tetragonal Pd₄TaZn₅ in P4/mmm was studied in ML-r2SCAN, where its plasma frequency equals 5.12 eV.
Within ML-r²SCAN+rVV10, rhombohedral AsPSb₂ in R3m is found to have a plasma frequency of 2.19 eV.
Within ML-r2SCAN, tetragonal Sn₄TaTi in I4/mcm is found to have a plasma frequency of 3.53 eV.
monoclinic GeRu₇ in P2/m was studied in ML-r2SCAN, where its plasma frequency equals 4.63 eV.